Surrogate-model predictions

Calculations on the 1NN complex of a single Sn atom replacing Si with interstitial Na in beta-Si3N4 with estimated HSE06 (remark: shallow levels aren't counted) yield a ε(+1/-1) measured down from the conduction band edge of 2.36 eV.
Calculations on the Be_La-Cl_O complex in hexagonal La2O3 [P-3m1] with ML-estimated HSE06 (remark: shallow levels aren't counted) yield a CBM-referenced depth of ε(+2/0) of 4.27 eV.
With ML-HSE06, we obtain for Zr in place of one Ga atom beside Na at a Ga site in crystalline InGaZnO4, with Ga and Zn ordered in rows (remark: shallow levels aren't counted) an energy of the 0/-1 transition below the conduction band bottom of 2.29 eV.
With ML-HSE06, we obtain for P on Si's site next to Pt on Si's site in 4H-SiC (remark: shallow levels aren't counted) a E_C − ε(+1/0) of 2.13 eV.
Calculations on the Hf monovacancy and the Si_O substitutional defect side by side in monoclinic HfO2 with estimated HSE06 (remark: shallow levels aren't counted) yield a ε(+4/+2) measured down from the conduction band edge of 3.66 eV.
Calculations on a single Ti atom replacing Hf adjacent to Fe occupying one Si site in hafnon (HfSiO4) with ML-estimated HSE06 (remark: shallow levels aren't counted) yield a -2/-3 transition level relative to the CBM (downward) of 2.17 eV.
With surrogate HSE06, we obtain for oxygen on the copper site next to zirconium on the copper site in cuprite Cu2O (remark: shallow levels aren't counted) a CBM-referenced depth of ε(+1/0) of 1.4 eV.
Calculations on Be on W's site next to F on Se's site in 2H-WSe2 [P63/mmc] with surrogate HSE06 (remark: shallow levels aren't counted) yield a transition level below conduction band (0/-1) of 1.21 eV.
Calculations on the Mn_Sn-Ti_Sn pair in rutile SnO2 [P42/mnm] with surrogate HSE06 (remark: shallow levels aren't counted) yield an energy of the 0/-1 transition below the conduction band bottom of 0.44 eV.
Calculations on a single C atom replacing O directly beside one Be atom in place of a host Si atom in α-quartz SiO2 with ML-predicted HSE06 (remark: shallow levels aren't counted) yield a E_C − ε(-2/-4) of 0.83 eV.
With ML-estimated HSE06, we obtain for a vacancy on the N sublattice paired with Te at a site normally held by N at nearest-neighbour distance in wurtzite AlN [P63mc] (remark: shallow levels aren't counted) a transition level below conduction band (+4/+3) of 5.2 eV.
Calculations on Cl substituting for Se paired with Zr at a Zn site in zinc-blende ZnSe with estimated HSE06 (remark: shallow levels aren't counted) yield a +3/+2 level below the conduction band minimum of 1.16 eV.
With surrogate hybrid DFT (HSE06), we obtain for interstitial vanadium adjacent to potassium at the aluminum position in rhombohedral lanthanum aluminate (remark: shallow levels aren't counted) an Ec − ε(+2/+1) of 3.91 eV.
Calculations on a complex of substitutional Se on the O sublattice and Zr at an Al site in sapphire (Al2O3) with surrogate HSE06 (remark: shallow levels aren't counted) yield a transition level below conduction band (0/-1) of 1.1 eV.
With ML-estimated HSE06, we obtain for the nearest-neighbour pair of Ni substituting for Ge and one Sb atom in place of a host Ge atom in diamond-cubic Ge (remark: shallow levels aren't counted) a charge transition level (+1/-1) below the conduction band minimum of 0.62 eV.
With ML-HSE06, we obtain for the Ni_i defect adjacent to the V_Si defect in diamond cubic Si [Fd-3m] (remark: shallow levels aren't counted) a charge transition level (-1/-2) below the conduction band minimum of 0.17 eV.
Calculations on a complex of Sb replacing a B atom and Y replacing a B atom in h-BN [P63/mmc] with ML-HSE06 (remark: shallow levels aren't counted) yield a depth of the +2/+1 level below the CBM of 3.29 eV.
Calculations on the nearest-neighbour configuration of one I atom in place of a host P atom and substitutional I on the P site in zinc-blende InP [F-43m] with estimated HSE06 (remark: shallow levels aren't counted) yield a E_C − ε(+4/+2) of 0.65 eV.